Compound  Method  Mass per unit volume [g/cm3]
non-crystalline Sb$_{0.09}$Te$_{0.91}$  an ML model of a learned potential  6.01